## Dy2TiO5 [Pnma]
ML-r2SCAN + spin-orbit coupling results
coefficient α of the linear-in-k spin splitting in the conduction band: 0.0000 eV Å

## Th$_{2}$Se$_{5}$ [Pbcn]
ML-r2SCAN + spin-orbit coupling results
coefficient α of the linear-in-k spin splitting in the conduction band: 0.0000 eV Å

## Bi$_{2}$CaTiTe$_{6}$ [R3]
ML-r2SCAN + spin-orbit coupling results
coefficient α of the linear-in-k spin splitting in the conduction band: 1.1156 eV Å

## SrCa3Hf4O12 [Pm]
ML-r2SCAN + spin-orbit coupling results
coefficient α of the linear-in-k spin splitting in the conduction band: 0.0792 eV Å

## Sr$_{3}$Ir$_{2}$O$_{9}$ [R$\bar{3}$c]
ML-r2SCAN + spin-orbit coupling results
coefficient α of the linear-in-k spin splitting in the conduction band: 0.0000 eV Å

## O17H17N3 [P-1]
ML-r2SCAN + spin-orbit coupling results
coefficient α of the linear-in-k spin splitting in the conduction band: 0.0000 eV Å

## calcium titanate (CaTiO$_{3}$) [Cmcm]
ML-r2SCAN + spin-orbit coupling results
coefficient α of the linear-in-k spin splitting in the conduction band: 0.0000 eV Å

## ordered RbI$_{0.25}$Br$_{0.75}$ [Cmmm]
ML-r2SCAN + spin-orbit coupling results
coefficient α of the linear-in-k spin splitting in the conduction band: 0.0000 eV Å